Rough figures, taken from calculations and perturbed at random

When yttrium in place of one calcium atom paired with a fluorine vacancy in fluorite CaF2 is calculated with approximate HSE06, the binding energy (positive if they attract) (Y_Ca(+1) + v_F(+1) → Y_Ca–v_F(+2)) is -0.37 eV. We ran approximate HSE06 on the nearest-neighbour pair of one C atom in place of a host As atom and Ga at a site normally held by As in zinc-blende GaAs and found that its binding energy for all-neutral constituents is 0.68 eV. We ran approximate r2SCAN on Ti-site Ru with an adjacent Ti vacancy in rock-salt TiC (remark: The search reached its limit of time before it had tried every likely hop, so a lower path is likelier than usual; The C atoms round a vacancy of Ti can bond to each other in many ways, of which a search meets only some) and found that its migration barrier (in all three dimensions) is 5.08 eV. We ran approximate HSE06 on the nearest-neighbour configuration of the La_Hf substitutional defect and the Y_Hf substitutional defect in hafnon, HfSiO4 and found that its 0/-1 level below the conduction band minimum is 6.75 eV.